The following values are all machine-learning estimates of the named functional's results, rather than calculations or measurements. Some random noise has been added.

The ML-HSE06 data give the pair stabilization energy (energy saved by combining two neutral defects into a neutral complex) for a single La atom replacing Si and Pd substituting for Ge in adjacent positions in the SiGe, ordered as zinc blende (the real alloy is random) lattice as about 1.87 eV.
Within the ML-HSE06 approximation, the pair binding strength (energy by which the neutral pair lies below its separate neutral constituents) for a defect pair in germanium with substitutional H on the Ge site next to the W_Ge substitutional defect takes the value 2.0 eV.
Applied to the first-neighbour pair formed by the Pd-on-Ge substitution and N substituting for Ge in Ge (Fd-3m), ML-HSE06 gives the defect-pair binding energy (all species neutral, positive for attraction) as 1.4 eV.
In ML-HSE06, the defect-pair binding energy (all species neutral, positive for attraction) associated with interstitial Cr directly beside an interstitial Al atom in germanium is about 1.23 eV.
The ML-HSE06 data give the binding energy (drop in energy from two distant neutral defects to one neutral pair) for a substitutional Pt atom and substitutional Cu on the Ge site in adjacent positions in the Ge lattice as 0.5 eV.
Checked the ML-HSE06 binding energy for Ge (Fd-3m) containing Bi on the Ge sublattice and Br on a host lattice site as nearest neighbours (remark: all defects neutral) and got 1.52 eV.
System: the nearest-neighbour configuration of a single Ga atom replacing Ge and a substitutional O atom in germanium; functional: ML-HSE06; neutral-state binding energy: 0.9 eV.
For the nearest-neighbour configuration of Se occupying one Si site and the Co_i defect in Si, the ML-HSE06 pair dissociation energy (energy needed to split the neutral pair into isolated neutral defects) is 1.2 eV.
